Estimated by a model fitted to DFT

| Crystal | Functional | Remark | W_sep [J m⁻²] |
|---|---|---|---|
| ZnSe(110)/K3P(10-10) stack | estimated r2SCAN+rVV10 | - | 0.4 |
| Co2MnGa(111)/Nd2O2S(0001) stack | estimated r2SCAN+rVV10 | this method failed a lab check: work of separation | 2.3 |